Compound; Symmetry; Method; Wavelength (dip in reflectance) [nm]
BaLa3Au4; Pm, #6; ML-r2SCAN; 411